crystal, space group, theory, ⟨ħω_LO⟩ [meV]
Li₂Sn(IO₃)₆, R3̄, ML-r²SCAN, 49.5
Y₃WO₆(EuO₃), P6₃, ML-r²SCAN, 65.9
K9Hg5TlTe5, I-4, ML-r2SCAN+rVV10 and r2SCAN, 12.1
CaGdO2Br, Cmcm, ML-r²SCAN, 39.6
GeBr₂F₂, C2/c, ML-r2SCAN+rVV10 and r2SCAN, 33.1
NaFeInGaTe₄, I4̄, ML-r2SCAN+rVV10 and r2SCAN, 19.6
Ca₂ZrTeO₆, R3̄, ML-r²SCAN, 65.3
CsNa₂Ho(PO₄)₂, P3̄m1, ML-r²SCAN, 47.0
BaZn₂F₆, C2/m, ML-r²SCAN, 37.0
SrZn₂V₂O₈, P3̄, ML-r²SCAN, 46.4
SrTiTeO₆, P312, ML-r²SCAN, 63.4
Bi₂Te₃, P4̄2₁c, ML-r²SCAN, 13.1
ZrW₂O₈, C2/m, ML-r2SCAN+rVV10 and r2SCAN, 70.9
Mg₁₄In₆GeO₂₄, P4̄, ML-r²SCAN, 67.8
TlInSiF₆, P3m1, ML-r²SCAN, 23.1
CsK₂Ho(AsO₄)₂, P3̄m1, ML-r²SCAN, 40.9
Cs3Lu2Cl9, R-3c, ML-r2SCAN+rVV10 and r2SCAN, 19.5
GaGeSbO₆, P4₂nm, ML-r²SCAN, 81.4
AgAsS₂, R3̄, ML-r²SCAN, 22.9
K₂LiAsO₄, I4/m, ML-r²SCAN, 42.3
Ca₈Be₆Si₃Te₂S₁₈, P2₁, ML-r2SCAN+rVV10 and r2SCAN, 35.9
AlP₃O₉, P2₁/c, ML-r²SCAN, 94.9
AgAlTeS, I212121, ML-r2SCAN+rVV10 and r2SCAN, 34.4
Sr2MgUO6, P21/c, ML-r²SCAN, 59.4
Cu2Zn3Br8, P-4, ML-r2SCAN+rVV10 and r2SCAN, 18.8
Cd₂BiO₂N, Cmc2₁, ML-r²SCAN, 46.9
Sr₂BiAlS₅, Cmc2₁, ML-r2SCAN+rVV10 and r2SCAN, 28.5
CsBO₂, R3̄c, ML-r²SCAN, 29.2
MnPO₃F, P2₁/c, ML-r2SCAN+rVV10 and r2SCAN, 58.4
ZnTe₂, P2₁/c, ML-r2SCAN+rVV10 and r2SCAN, 17.1
Lu₂TaWO₈, P2/m, ML-r²SCAN, 65.1
AlInBi₆Te₈, P6₃mc, ML-r2SCAN+rVV10 and r2SCAN, 12.9